Q: What does ML-r2SCAN+rVV10 give for orthorhombic Cu2 Ni3 S8 Te4 Ti1 Y3 [Fmmm]?
A: The shear-wave speed cs is 2.3 km/s.

Q: What does ML-DFT (r2SCAN) give for LaScRa4 [P4/mmm]?
A: The shear-wave speed cs is 1.3 km/s.

Task: estimate the ML-DFT (r2SCAN) result for orthorhombic Cr1 Hf1 Mn1 [Imma].
Answer: shear-wave speed cs 2.7 km/s

Q: What does ML-DFT (r2SCAN) give for tetragonal Cu1 Mg2 Zr1 [P4mm]?
A: The shear-wave speed cs is 3.0 km/s.

Task: estimate the ML-DFT (r2SCAN) result for trigonal Au2 Cu1 In6 Pt6 [P3m1].
Answer: shear-wave speed cs 1.5 km/s

Q: What does ML-DFT (r2SCAN) give for tetragonal Cu3 Ni4 Si1 [I4/mmm]?
A: The shear-wave speed cs is 2.8 km/s.

Q: What does ML-r2SCAN+rVV10 give for hexagonal Cu1 Ir1 Sr4 Zn2 [P6̄m2]?
A: The shear-wave speed cs is 1.5 km/s.

Q: What does ML-DFT (r2SCAN) give for monoclinic O10 Se3 Sr1 [P2₁/c]?
A: The shear-wave speed cs is 2.2 km/s.